Surrogate-model predictions

theta-Al2O3, tungsten–beryllium defect pair (W_Al–Be_Al) by ML-HSE06 hybrid DFT (remark: shallow levels aren't counted) -> (−1/−2) thermodynamic transition level below the conduction band edge 0.2 eV
4H-SiC (P63mc), Na on C's site next to interstitial H by surrogate HSE06 hybrid DFT (remark: shallow levels aren't counted) -> (+2/+1) thermodynamic transition level above the valence band edge 0.78 eV
baddeleyite-type HfO2, nickel–boron defect pair (Ni_i–B_Hf) by ML-predicted HSE06 hybrid DFT -> pairing energy (positive = bound) for Fermi level at the host's own trapped hole's level 1.25 eV
zinc-blende InP (F-43m), Se on P's site next to interstitial C by estimated HSE06 hybrid DFT (remark: shallow levels aren't counted) -> (+2/+1) thermodynamic transition level above the valence band edge 0.12 eV
wurtzite AlN (No. 186), lanthanum–carbon defect pair (La_Al–C_N) by estimated HSE06 hybrid DFT -> pairing energy (positive = bound) for (C_N-La_Al)^+5 from C_N^+4 + La_Al^+1 1.67 eV
cuprite Cu2O, phosphorus–arsenic defect pair (P_O–As_O) by ML-estimated HSE06 hybrid DFT -> pairing energy (positive = bound) for (As_O-P_O)^-1 from As_O^0 + P_O^-1 0.55 eV
tetragonal ZrO2, interstitial gold (Au_i) diffusion, 3+ charge state by ML-r2SCAN meta-GGA -> migration barrier 2.24 eV
HfZrO4 (Pc), Sb on Hf's site next to Zn on Zr's site, an ordered alloy by estimated HSE06 hybrid DFT -> pairing energy (positive = bound) for (Sb_Hf-Zn_Zr)^-3 from Sb_Hf^-1 + Zn_Zr^-2 0.05 eV
beta-Ga2O3 (No. 12), silicon–molybdenum defect pair (Si_Ga–Mo_Ga) by ML-estimated HSE06 hybrid DFT -> pairing energy (positive = bound) for (Mo_Ga-Si_Ga)^+1 from Mo_Ga^0 + Si_Ga^+1 0 eV
β-Si3N4, interstitial zinc (Zn_i) diffusion, 2+ charge state by ML-estimated r2SCAN meta-GGA -> migration barrier 0.03 eV
wurtzite GaN (No. 186), nitrogen–fluorine defect pair (N_i–F_N) by estimated HSE06 hybrid DFT (remark: shallow levels aren't counted) -> (+1/−1) thermodynamic transition level below the conduction band edge 0.12 eV
bixbyite Y2O3, tellurium–calcium defect pair (Te_O–Ca_Y) by ML-HSE06 hybrid DFT -> pairing energy (positive = bound) for (Ca_Y-Te_O)^-1 from Ca_Y^-1 + Te_O^0 0.47 eV
zinc-blende GaP (No. 216), selenium–copper defect pair (Se_P–Cu_Ga) by ML-estimated HSE06 hybrid DFT -> pairing energy (positive = bound) for (Cu_Ga-Se_P)^0 from Cu_Ga^-1 + Se_P^+1 0.73 eV
B4 ZnO, carbon–chlorine defect pair (C_i–Cl_O) by ML-estimated HSE06 hybrid DFT -> pairing energy (positive = bound) for Fermi level at the conduction band minimum -0.19 eV
α-quartz SiO2 (No. 154), niobium–magnesium defect pair (Nb_Si–Mg_Si) by estimated HSE06 hybrid DFT (remark: shallow levels aren't counted) -> (−1/−2) thermodynamic transition level above the valence band edge 6.7 eV
InGaZnO4 (No. 10), vacancy–beryllium defect pair (V_Ga–Be_In), alloy with ordered site occupancy by estimated HSE06 hybrid DFT (remark: shallow levels aren't counted) -> (−3/−4) thermodynamic transition level above the valence band edge 2.27 eV
bixbyite In2O3 (Ia-3), Sr on In's site next to Zn on In's site by estimated HSE06 hybrid DFT (remark: shallow levels aren't counted) -> (+1/0) thermodynamic transition level above the valence band edge 0.59 eV
zinc-blende ZnS (F-43m), Cl on S's site next to interstitial Co by estimated HSE06 hybrid DFT -> pairing energy (positive = bound) for (Cl_S-Co_i)^+3 from Cl_S^+1 + Co_i^+2 -0.98 eV
anatase TiO2 (No. 141), fluorine–aluminum defect pair (F_i–Al_Ti) by ML-estimated HSE06 hybrid DFT -> pairing energy (positive = bound) for (Al_Ti-F_i)^-1 from Al_Ti^-1 + F_i^0 0.26 eV
2H-MoS2, vanadium interstitial defect complexed with a potassium interstitial defect by ML-estimated HSE06 hybrid DFT -> pairing energy (positive = bound) for (K_i-vanadium_i)^+2 from K_i^+1 + vanadium_i^+1 -0.23 eV
wurtzite BeO, oxygen-vacancy-assisted migration of oxygen-site tellurium, 2+ charge state by surrogate r2SCAN meta-GGA -> migration barrier 4.12 eV
rhombohedral LaAlO3, interstitial vanadium diffusion, 3+ charge state by ML-estimated r2SCAN meta-GGA -> migration barrier 1.67 eV
ZrSiO4 (No. 141), hydrogen–tungsten defect pair (H_i–W_Zr) by surrogate HSE06 hybrid DFT (remark: shallow levels aren't counted) -> (0/−1) thermodynamic transition level above the valence band edge 5.05 eV
zinc-blende AlAs, interstitial calcium (Ca_i) diffusion, 2+ charge state by ML-r2SCAN meta-GGA -> migration barrier 1.52 eV
sinoite (Si2N2O), beryllium–oxygen defect pair (Be_i–O_N) by estimated HSE06 hybrid DFT (remark: shallow levels aren't counted) -> (−1/−2) thermodynamic transition level above the valence band edge 6.23 eV
ZnSe (F-43m), Sn migration by the vacancy mechanism, zinc-blende, on Zn's site, paired with a vacancy of Zn, charge 0 by ML-HSE06 hybrid DFT -> migration barrier 1.61 eV
diamond cubic Si (No. 227), vanadium interstitial defect complexed with a platinum substitutional by ML-HSE06 hybrid DFT -> pairing energy (positive = bound) for (Pt_Si-vanadium_i)^-1 from Pt_Si^-1 + vanadium_i^0 1.54 eV
zinc-blende GaAs (No. 216), silicon–phosphorus defect pair (Si_Ga–P_As) by ML-HSE06 hybrid DFT -> pairing energy (positive = bound) for neutral defects -0.04 eV
rutile GeO2 (P42/mnm), Ga on Ge's site next to Li on Ge's site by ML-estimated HSE06 hybrid DFT (remark: shallow levels aren't counted) -> (+1/0) thermodynamic transition level above the valence band edge 0.4 eV
rutile SnO2, sulfur–calcium defect pair (S_O–Ca_Sn) by estimated HSE06 hybrid DFT (remark: shallow levels aren't counted) -> (+4/+2) thermodynamic transition level below the conduction band edge 1.59 eV
bulk 2H-WSe2, interstitial iron (Fe_i) diffusion, 2+ charge state by estimated HSE06 hybrid DFT -> migration barrier 1 eV
diamond-cubic Ge, chlorine–beryllium defect pair (Cl_i–Be_i) by ML-estimated HSE06 hybrid DFT -> pairing energy (positive = bound) for neutral defects 1.02 eV